ML-r2SCAN predicts that Mg16Y14.8Si10.3O58.8 glass (remark: a learned potential made the glass) has an energy of formation per atom of -3.3 eV/atom. ML-r2SCAN predicts that amorphous Sc70S30 oxynitride with 14% N (remark: a learned potential made the glass) has an energy of formation per atom of -2.9 eV/atom. ML-r2SCAN gives amorphous Al70W15Si15 oxide (remark: a learned potential made the glass) an energy of formation per atom of -2.9 eV/atom. ML-r2SCAN gives amorphous Si66La31Ti3 oxide (remark: a learned potential made the glass) an energy of formation per atom of -3.2 eV/atom. ML-r2SCAN gives Si19.5Sc15.6Ta2.3La1.6O42.1N18.9 glass (remark: a learned potential made the glass) an energy of formation per atom of -2.6 eV/atom. ML-r2SCAN predicts that Ga24.9W11.7O45N18.4 glass (remark: a learned potential made the glass) has an energy of formation per atom of -1.8 eV/atom. ML-r²SCAN+D3 gives germanium-antimony-tellurium-selenium glass (9 at.% Ge, 18 at.% Sb, 10 at.% Te and 63 at.% Se) (remark: a learned potential made the glass) an energy of formation per atom of -0.1 eV/atom. ML-r2SCAN predicts that Si33.9Al3O44.8N18.3 glass (remark: a learned potential made the glass) has an energy of formation per atom of -2.3 eV/atom. ML-r2SCAN predicts that Si26.6Mg4.9Zr3.5O65 glass (remark: a learned potential made the glass) has an energy of formation per atom of -3.0 eV/atom. ML-r²SCAN+D3 gives germanium-silicon-selenium-sulfur glass (27 at.% Ge, 7 at.% Si, 16 at.% Se and 50 at.% S) (remark: a learned potential made the glass) an energy of formation per atom of -0.3 eV/atom. ML-r²SCAN+D3 predicts that germanium-silicon-antimony-selenium glass (4 at.% Ge, 7 at.% Si, 22 at.% Sb and 67 at.% Se) (remark: a learned potential made the glass) has an energy of formation per atom of -0.2 eV/atom. ML-r²SCAN+D3 gives arsenic-antimony-selenium glass (41 at.% As, 18 at.% Sb and 41 at.% Se) (remark: a learned potential made the glass) an energy of formation per atom of 0.0 eV/atom. ML-r²SCAN+D3 predicts that amorphous Ge15Sb13As8Se64 (remark: a learned potential made the glass) has an energy of formation per atom of -0.2 eV/atom. ML-r2SCAN gives amorphous S93Mg7 oxide (remark: a learned potential made the glass) an energy of formation per atom of -2.0 eV/atom. ML-r²SCAN+D3 predicts that germanium-tellurium-selenium glass (34 at.% Ge, 38 at.% Te and 28 at.% Se) (remark: a learned potential made the glass) has an energy of formation per atom of 0.0 eV/atom. ML-r2SCAN predicts that Si23.2Al13.4Sc2.8O40.6N20 glass (remark: a learned potential made the glass) has an energy of formation per atom of -2.3 eV/atom. ML-r2SCAN gives Si31Mg3.4O65.5 glass (remark: a learned potential made the glass) an energy of formation per atom of -2.9 eV/atom. ML-r2SCAN gives Al20.5Si19.7O38.8N20.9 glass (remark: a learned potential made the glass) an energy of formation per atom of -2.3 eV/atom. ML-r²SCAN+D3 predicts that gallium-tellurium-sulfur glass (47 at.% Ga, 12 at.% Te and 41 at.% S) (remark: a learned potential made the glass) has an energy of formation per atom of -0.6 eV/atom. ML-r²SCAN+D3 predicts that amorphous As55Si8Se37 (remark: a learned potential made the glass) has an energy of formation per atom of 0.0 eV/atom. ML-r2SCAN predicts that amorphous Si47Ta31Y15Ti7 oxide (remark: a learned potential made the glass) has an energy of formation per atom of -3.1 eV/atom. ML-r2SCAN predicts that amorphous Sr58Si42 oxynitride with 25% N (remark: a learned potential made the glass) has an energy of formation per atom of -2.6 eV/atom. ML-r2SCAN gives Si23Y8.6Ta2.7O65.7 glass (remark: a learned potential made the glass) an energy of formation per atom of -3.1 eV/atom. ML-r2SCAN predicts that Si23.3La12Al4.8O35.9N23.9 glass (remark: a learned potential made the glass) has an energy of formation per atom of -2.4 eV/atom.